Every entry in this file is a machine-learned estimate of what the listed functional would return, not a calculated or measured result. Some random noise has been added.

[surrogate HSE06] The trapping energy (energy released when the neutral cluster binds one more neutral interstitial) for a vacancy whose nearest neighbours include four S in Ge with an interstitial Ag atom attached is about 2.0 eV.
If surrogate HSE06 is used for one O atom adsorbed on the sheet adjacent to C at a site normally held by W in monolayer WS2 (remark: all defects neutral), the resulting pairwise binding energy is about 1.0 eV.
Property: neutral-pair binding energy; system: Hf on a host lattice site paired with P at a site normally held by Si at nearest-neighbour distance in silicon; surrogate HSE06 value: 1.2 eV.
The segregation energy (final minus initial energy as the dopant leaves the semiconductor interior for the best interface site) obtained with surrogate r2SCAN for Mg on a host lattice site where Ti meets Si(001) (remark: an idealized interface) is -3.03 eV.
The interface segregation energy that surrogate r2SCAN assigns to a single Al interstitial at the boundary between Ge(110) and a film of Lu3Si5 (remark: an idealized interface) is about -2.7 eV.
In this work, the relaxed adhesion energy (work per area to split the interface, minimized over which surface keeps the impurity) for a layer of Ir(001) on a substrate of IrO2(110) (rutile structure) with C impurities at 1.3e15 cm⁻² sandwiched between them (remark: not checked against measurements) at the surrogate r2SCAN level is 2.54 J/m².
The surrogate HSE06 association energy (energy released on pairing, with all species neutral) for α-Al2O3 with the P-on-Al substitution sitting right next to one Si atom in place of a host O atom is 5.69 eV.
Here the relaxed work of separation (cost per unit area of detaching the film, with the impurity on the more favourable face) for the Ta(110)-on-TiAl-ended antiperovskite-type Ti3AlN(001) interface carrying 4.5 N atoms per square nanometre (remark: this method has passed no lab check, and failed one on pairs that react) is given by surrogate r2SCAN+rVV10 as 3.2 J/m2.
Surrogate HSE06 | the first-neighbour pair formed by the Zn-on-N substitution and the Nb_i defect in Si2N2O | pair binding strength (energy by which the neutral pair lies below its separate neutral constituents) | 3.6 eV
In the case of the vacancy-centred Bi2C2V cluster in Ge, the cluster binding energy (isolated neutral vacancy and dopants minus the neutral cluster) from surrogate HSE06 is 3.78 eV.
The interfacial dopant segregation energy that surrogate r2SCAN assigns to the Ti_i defect located at the Si(110)/ErSi (CrB type) boundary (remark: an idealized interface) is -1.0 eV.
We consider SiGe, ordered as zinc blende (the real alloy is random) with an interstitial W atom sitting right next to the As_Ge substitutional defect, for which the surrogate HSE06 pair stabilization energy (energy saved by combining two neutral defects into a neutral complex) is 0.2 eV.
Going by surrogate HSE06, the pair dissociation energy (energy needed to split the neutral pair into isolated neutral defects) for the first-neighbour pair formed by an extra Ag atom between lattice sites and a vacancy on the O sublattice in ZrO2 (P21/c) should be about 1.7 eV.
Result for an adsorbed Li atom next to an adsorbed Nb atom in monolayer MoS2 (remark: all defects neutral), surrogate HSE06 level, defect-defect binding energy: 1.97 eV.
Next is one Zr atom in an interstitial position bound to a dopant-vacancy complex of composition Zn4V in germanium (remark: all defects neutral), where surrogate HSE06 puts the stepwise interstitial binding energy at about 2.09 eV.
